# Properties predicted by machine learning (not calculations)

With ML-r2SCAN with spin–orbit coupling, we obtain for cadmium pyroniobate (space group I-42d) a r2SCAN+SOC band gap of 2.66 eV.
With ML-r²SCAN, we obtain for TaBa3NaO6 (space group R-3c) (at 300 K) a median τ of heat-carrying phonons of 13.6 ps.
Calculations on Y2SrIn2 (space group P-3m1) with ML-r²SCAN yield a λ_dip (reflectance) of 495 nm.
Calculations on PdCaSb (space group Pnma) with ML-r²SCAN yield a 550 nm reflectance of 33.3 %.
Calculations on TaMgYbCaO6 (space group R3) with ML-HSE06 yield an electronic polarizability volume of 13.7 Å³ per formula unit.
With ML-r2SCAN+rVV10, we obtain for ZnGa2Se4 (space group I-4) (at 300 K) a percentage of κ_lat carried by phonon coherences of 0.9.
With ML-r²SCAN, we obtain for SrV2Sn (space group Pnma) an imaginary part of the interband dielectric function at 3 eV of 13.2.
Calculations on a film of TiB2 (0001) on cubic ZnS (110), lattice match 2 with ML-r2SCAN+rVV10 yield a closest atomic contact across the interface of 2.39 Å.
Calculations on the Va_O defect in La2Te4O11 (space group P21/c) (in the growth that favours it most) with ML-r2SCAN with HSE06 band edges (remark: further charges may be stable) yield an energy of formation for net charge +1 with the electron chemical potential at the VBM of -0.60 eV.
Calculations on HgLaKTe3 (space group P3) with ML-HSE06 yield an estimated lowest direct energy gap with spin–orbit effects of 1.46 eV.
Calculations on Ir2SnNi8Co6Ta (space group Cmcm) with ML-r²SCAN yield an imaginary part of the interband dielectric function at 2 eV of 27.8.
Calculations on Sn9Ru2Ba (space group P6/mmm) with ML-r²SCAN yield an average volume per atom of 25.9 Å³/atom.